1. BaNi2S4 in P2_1/m, monoclinic: ML-r2SCAN+rVV10 (remark: without LO-TO splitting) maximum zone-center phonon frequency (no LO-TO splitting) 463 cm⁻¹
2. La2SSe2 in R-3m, rhombohedral: ML-r2SCAN+rVV10 (remark: without LO-TO splitting) maximum zone-center phonon frequency (no LO-TO splitting) 237 cm⁻¹
3. AsIr in Cmcm, orthorhombic: ML-DFT-r2SCAN (remark: without LO-TO splitting) maximum zone-center phonon frequency (no LO-TO splitting) 258 cm⁻¹
4. sodium orthothioborate (Na3BS3) in P-6, hexagonal: ML-DFT-r2SCAN (remark: without LO-TO splitting) maximum zone-center phonon frequency (no LO-TO splitting) 851 cm⁻¹
5. lanthanum sulfide chloride (LaSCl) in P4/nmm, tetragonal: ML-r2SCAN+rVV10 (remark: without LO-TO splitting) maximum zone-center phonon frequency (no LO-TO splitting) 290 cm⁻¹
6. RaAg2SnS4 in I222: ML-r2SCAN+rVV10 (remark: without LO-TO splitting) maximum zone-center phonon frequency (no LO-TO splitting) 350 cm⁻¹
7. C2H7NS in Cc, monoclinic: ML-DFT-r2SCAN (remark: without LO-TO splitting) maximum zone-center phonon frequency (no LO-TO splitting) 3509 cm⁻¹
8. BrCa5O12P3 in P6_3/m, hexagonal: ML-DFT-r2SCAN (remark: without LO-TO splitting) maximum zone-center phonon frequency (no LO-TO splitting) 1132 cm⁻¹